ML estimates for possibly hypothetical materials (not simulated directly):

When trigonal Be4As2O9 [P-3c1] is calculated with ML-r2SCAN shifted to the HSE06 gap, the V-number is 65.
When cubic Sr6La2Mn24Ni3Pd9 [F-43m] is calculated with ML-r²SCAN, the ε′(633 nm) is 0.2.
When tetragonal Nb3Rh [P4/mmm] is calculated with ML-r²SCAN, the Poisson ratio (ν) is 0.358.
We ran ML-r²SCAN on rhombohedral CuSb3(PO4)6 [R3] and found that its total infrared intensity is 33850 km/mol.
We ran ML-r2SCAN+rVV10 on trigonal YInPbH [P3m1] and found that its total DOS at the Fermi energy calculated with SOC is 0.317 per eV per atom.
We ran ML-r²SCAN on monoclinic Ni4Cu2Zn3 [C2/m] and found that its energy width ΔE of the hyperbolic window is 0.000 eV.
When tetragonal Sc3ZnAl2 [P4/mmm] is calculated with ML-r²SCAN, the imaginary dielectric function ε2 (interband only) at 1.25 eV is 27.7.
We ran ML-r²SCAN on AgBi2CuO2S2 [P-4m2] and found that its pressure coefficient of the band gap dE_g/dP is 44 meV/GPa.
We ran ML-r²SCAN on RbTlSnF6 [P63/m] and found that its zero-point vibrational energy (ZPVE) is 39.6 meV/atom.
We ran ML-r²SCAN on monoclinic ZrV2Cu8B2Te14 [C2/m] and found that its lowest plasmon energy ħω_pl is 17.4 eV.
When monoclinic Y4SiBiSe2 [P2/m] is calculated with ML-r2SCAN+rVV10, the reflectance (λ = 633 nm) is 35.9 %.
When triclinic BiSrO(AsO4) [P-1] is calculated with ML-r²SCAN, the n_max − n_min is 0.107.
When tetragonal HfCu4Ga3 [P4/mmm] is calculated with ML-r²SCAN, the estimated band gap including spin-orbit coupling is 0.00 eV.
When hexagonal BiPt3Cu2 [P6/mmm] is calculated with ML-r²SCAN, the imaginary dielectric function ε2 (interband only) at 2 eV is 24.1.
When tetragonal Pa3Al5ZnTe4S12 [I-4] is calculated with ML-HSE06, the estimated band gap including spin-orbit coupling is 1.76 eV.
When orthorhombic CoPd5Se4 [Amm2] is calculated with ML-r²SCAN, the cohesive energy including spin-orbit coupling is 3.75 eV atom⁻¹.